- Hf2ZrAl [P4/mmm], neutral Hf vacancy, Hf-rich: ML-r2SCAN meta-GGA energy of formation 2.19 eV
- LaHfC [Cmmm], neutral C vacancy, C-rich: ML-r2SCAN meta-GGA energy of formation 2.16 eV
- Ni₂V₂O₇ (nickel pyrovanadate) [C2/c], neutral vacancy on the O sublattice, O-rich: ML-r2SCAN meta-GGA energy of formation 4.00 eV
- YAl3C3 [R3m], neutral Al vacancy, Al-rich: ML-r2SCAN meta-GGA energy of formation 4.40 eV